Approximate values from a learned model for real and hypothetical materials (not first-principles results):

## a-Ga₂O₃-Al₂O₃-GeO₂ (molar ratio 61.3:27.4:11.3)
ML-r²SCAN+rVV10 results
remark: a learned potential made the glass
Young's modulus of elasticity: 124 GPa

## a-SiO₂-HfO₂-Al₂O₃ (molar ratio 58.2:36:5.8)
ML-r²SCAN+rVV10 results
remark: a learned potential made the glass
Young's modulus of elasticity: 85 GPa

## a-Si₀.₅₅Ca₀.₄₅O₀.₅N₀.₇
ML-r²SCAN+rVV10 results
remark: a learned potential made the glass
Young's modulus of elasticity: 117 GPa

## a-HfO₂-Ta₂O₅-La₂O₃ (molar ratio 88.9:8.9:2.2)
ML-r²SCAN+rVV10 results
remark: a learned potential made the glass
Young's modulus of elasticity: 139 GPa

## amorphous Si36Co34La30 oxide
ML-r²SCAN+rVV10 results
remark: a learned potential made the glass
Young's modulus of elasticity: 75 GPa

## a-Al₂O₃-Ga₂O₃ (molar ratio 65:35)
ML-r²SCAN+rVV10 results
remark: a learned potential made the glass
Young's modulus of elasticity: 144 GPa

## amorphous Ga₄₇B₃₁Al₂₂ alloy
ML-r²SCAN results
remark: a learned potential made the glass; the modulus is about 15% above a fully relaxed glass's
Young's modulus of elasticity: 105 GPa

## amorphous Sc60Ge40 oxide
ML-r²SCAN+rVV10 results
remark: a learned potential made the glass
Young's modulus of elasticity: 109 GPa

## amorphous Al74Ti26 oxide
ML-r²SCAN+rVV10 results
remark: a learned potential made the glass
Young's modulus of elasticity: 153 GPa

## a-N₈₄B₁₆ (2.822 g/cm3)
ML-r²SCAN+rVV10 results
remark: a learned potential made the glass
Young's modulus of elasticity: 395 GPa

## amorphous Co₆₆Nb₂₄Fe₁₀ alloy
ML-r²SCAN results
remark: a learned potential made the glass; the modulus is about 15% above a fully relaxed glass's
Young's modulus of elasticity: 157 GPa

## a-ZnO-In₂O₃-MgO-HfO₂ (molar ratio 55:25:11.2:8.8)
ML-r²SCAN+rVV10 results
remark: a learned potential made the glass
Young's modulus of elasticity: 106 GPa